Rough figures, taken from calculations and perturbed at random

With approximate HSE06, we obtain for As on N's site next to interstitial Ga in wurtzite GaN (P63mc) a (+1/+3) defect level above the top of the valence band of 2.1 eV.